Neural-network predictions for materials that may not exist

Formula & Space group & Functional & Shear modulus [GPa] \\
\hline
Pd$_3$Fe$_2$Ti(PO$_4$)$_6$ & #1 & ML-r2SCAN+U & 42.4 \\